Surrogate-model predictions

| Formula | System | Theory | Remark | Result |
|---|---|---|---|---|
| bixbyite In2O3 | complex of a Co interstitial and a Li interstitial | ML-estimated HSE06 | - | binding energy with pair and constituents neutral -0.25 eV |
| monoclinic ZrO2 | lanthanum substituting for zirconium beside indium on the zirconium site | ML-HSE06 | shallow levels aren't counted | transition level above valence band (0/-2) 1.31 eV |